Formula	Symmetry	Case	Method	Remark	Result
Co6NiPt2S18	R-3	(0001) surface	ML-r2SCAN	-	workfunction 5.32 eV
single-layer antimony telluride contacted by cobalt disilicide (111)	-	-	ML-r²SCAN+rVV10 with HSE06 band edges	this method failed a lab check	electron injection barrier -0.03 eV
amorphous Sb13Te36S38Se13	-	-	ML-r²SCAN+rVV10	a learned potential made the glass	formation energy per atom (E_form) 0.03 eV/atom
single-layer molybdenum ditelluride contacted by palladium(100)	-	-	ML-r²SCAN+rVV10 with HSE06 band edges	this method failed a lab check	electron injection barrier 0.86 eV
Mn2Zn2Fe4Co9Ni	P1	-	ML-r2SCAN	-	predicted band gap 0.00 eV
film of gadolinium titanate (110) (Fd-3m) on Cu3Sn(100) (Pmmn)	-	-	ML-r²SCAN+rVV10	this method failed a lab check	work of separation per unit area 0.78 J m-2
film of pentavanadium trisilicide (100) (I4/mcm) on Ti2InN(0001) (P63/mmc)	-	-	ML-r²SCAN+rVV10	this method failed a lab check	work of separation per unit area 4.31 J m-2
K3(CO3)F	R-3c	-	ML-r2SCAN	-	high-frequency relative permittivity 2.18
LaLi3I6	P21/c	neutral I monovacancy (V_I), I-rich	ML-r²SCAN+rVV10	-	defect formation enthalpy ΔH_f 3.21 eV
LaGeSe	Pnma	-	ML-r²SCAN+rVV10	-	shear modulus 36.6 GPa
CeErS3	P21/m	-	ML-r2SCAN	-	r2SCAN electronic dielectric constant 6.86
MgTiRhIn	F-43m	-	ML-r2SCAN	-	high-frequency relative permittivity 24.1
SnRe2O8	P31m	-	ML-r2SCAN	-	m_e* 3.9 m_e
β-Ga1.25In0.75Te3/β-Ga0.5Al1.5O3 interface (substrate: β-Ga2O3(−201))	-	-	an ML model of a dielectric-dependent hybrid + spin-orbit coupling	this method failed a lab check	VBO (β-In0.75Ga1.25Te3 relative to β-Al1.5Ga0.5O3) 1.10 eV
amorphous Si48Sc32Al20 oxynitride with 17% N	-	-	an ML model of a learned potential	-	dens. 2.95 g/cm^3
Th3Bi2Sb	Cmcm	-	ML-r²SCAN+rVV10	-	Drude plasma energy ħΩ_p 2.96 eV
Mn14AlFe	Fm-3m	-	ML-r²SCAN, quasi-harmonic to first order	-	r2SCAN-calculated average linear thermal expansivity at room temperature 15.4 ×10⁻⁶ K⁻¹
MgPtIn	Pmmm	(111) surface plane	ML-r2SCAN	-	workfunction 3.98 eV
C14H17BrN2	P21	-	ML-r²SCAN+rVV10	-	hole mass 9.6 m_e
BaNa2PuSe2S2	Cc	-	ML-HSE06	-	predicted band gap 1.52 eV
C12H11NO7	P-1	(01-2) surface	ML-r2SCAN	-	ionisation energy 6.09 eV
amorphous Sn78Zr16Ge6 oxide	-	-	ML-r²SCAN with HSE06's shift	a learned potential made the glass; this method failed a lab check	predicted Tauc-plot optical bandgap 2.80 eV
Mg4Pt2AlSi	P-6m2	(0001) surface	ML-r²SCAN+rVV10	-	surface energy per unit area 1.06 J m-2
MnCO3	R-3c	(10-14) surface plane, from the bulk band edges	ML-r²SCAN+U	-	ionisation energy 6.42 eV